Surrogate-model predictions (not first-principles results)

ML-r2SCANh gives Ba₂RaTi₄Ge₂O₁₅ (P-3m1) a static dielectric constant κ of 31.9. ML-r²SCAN predicts that Y₂Si(PO₄)₂(P₂O₇) (P2₁2₁2) has a static dielectric constant κ of 6.09. ML-r2SCAN and r2SCAN+rVV10 gives the lithium thorium bismuth telluride Li₄ThBi₂Te (R-3m) a static dielectric constant κ of 23.5. ML-r²SCAN gives the aluminum oxide AlO₂ (Pmc2₁) a static dielectric constant κ of 8.0. ML-r2SCANh gives the magnesium zirconium tantalum oxide MgZrTa₂O₈ (C2/c) a static dielectric constant κ of 18.7. ML-r²SCAN gives Li2Ba2UO2S4 (P-1) a static dielectric constant κ of 13.3. ML-r2SCAN+U and HSE06 gives MnTi4(VO4)6 (R-3) a static dielectric constant κ of 18.7. ML-r²SCAN gives Ba₂BiPO₆ (R-3) a static dielectric constant κ of 41.3. ML-r2SCAN+rVV10 predicts that Ra₃P₂S₈ (P-3m1) has a static dielectric constant κ of 10.0. ML-r²SCAN gives K2CaV2O7 (P-1) a static dielectric constant κ of 8.1. ML-r2SCANh gives Si3Mo2P4O22 (P1) a static dielectric constant κ of 7.7. ML-r2SCAN+U and HSE06 gives CaFeTaO5 (C2/c) a static dielectric constant κ of 33.6. ML-r²SCAN predicts that Ba2ZnGa2Si3O12 (P21/c) has a static dielectric constant κ of 8.6. ML-r2SCAN+U, with HSE06's ε∞ predicts that Li₄HgMn₃(PO₄)₄ (R3) has a static dielectric constant κ of 9.3. ML-r²SCAN gives Eu₂B₅O₉Br (Pnn2) a static dielectric constant κ of 8.4. ML-r2SCANh predicts that Ca₂NH (R-3m) has a static dielectric constant κ of 14.6. ML-r²SCAN predicts that the lutetium scandium niobium oxide LuSc₃Nb₄O₁₆ (C2/c) has a static dielectric constant κ of 28.7. ML-r²SCAN predicts that GdPNb2O6N2 (P2/c) has a static dielectric constant κ of 18.9. ML-r²SCAN predicts that Ho₄BrO₄F₃ (P1) has a static dielectric constant κ of 12.4. ML-r2SCAN+U and HSE06 gives SrCdNiWO₆ (Pc) a static dielectric constant κ of 20.3. ML-r²SCAN gives Ba₂Zn₂Sb₂O (P6₃/mmc) a static dielectric constant κ of 18.9. ML-r²SCAN gives ScSbGe₂O₈ (I-4m2) a static dielectric constant κ of 12.2. ML-r²SCAN gives ZnAlGeN₃ (Pna2₁) a static dielectric constant κ of 9.3. ML-r2SCANh gives the magnesium lead oxide Mg₂Pb₃O₈ (P6₃mc) a static dielectric constant κ of 12.7.